{"formula": "Nb3Ti9Ba11KC24", "sg": "#35", "xc": "ML-r2SCAN meta-GGA", "estimated band gap with spin-orbit coupling [eV]": 0.01}
{"formula": "BiCdS5P", "sg": "#14", "xc": "ML-r²SCAN+U", "highest phonon frequency [cm-1]": 595}
{"formula": "CaSr2Sb6O12", "sg": "#14", "case": "substitutional vanadium on the Ca site", "xc": "ML-HSE06 hybrid DFT", "remark": "further charges may be stable", "transition level below conduction band (+1/0) [eV]": 1.42}
{"formula": "Mg2AsO4F", "sg": "#15", "xc": "ML-r²SCAN+U shifted to the HSE06 gap", "direct absorption at 589 nm [per μm]": 0.0}